Neural-network predictions for real and hypothetical materials (not simulated directly):

Q: What does ML-r2SCAN+rVV10 shifted to the HSE06 gap give for tetragonal InAlTeCl₄ [I-4, no. 82]?
A: The estimated offset of the absorption onset above the band gap is 0.068 eV.

Task: estimate the ML-r2SCAN+rVV10 result for orthorhombic V₂B₃(010)/hexagonal InP(10-10).
Answer: interfacial dipole shift -0.65 eV

Task: estimate the ML-r2SCAN result for tetragonal YSrIr₄Ga₄ [P4/mmm, no. 123].
Answer: elastic modulus 145 GPa

Q: What does ML-r2SCAN give for Ta2In3Al4 [C2/m]?
A: The 700–1350 nm absorption cross section per volume of a sphere in water in the small-particle limit is 3.30 μm²/μm³.

Task: estimate the ML-r2SCAN result for trigonal Rh₂CuB [P-3m1, no. 164].
Answer: ε_2^inter(5 eV) 7.27

Q: What does ML-r2SCAN give for orthorhombic Li₃GaS₃ [Pnma, no. 62]?
A: The intensity of the strongest IR band is 407 km/mol.

Q: What does ML-r2SCAN give for triclinic La₃NiSiS₇ [P1, no. 1]?
A: The conduction-band density-of-states effective mass is 4.2 m₀.

Q: What does ML-DD-r2SCANH give for hexagonal BeSi₂N₃ [P6₃/mmc, no. 194]?
A: The DD-r2SCANH minimum direct gap minus fundamental gap is 0.539 eV.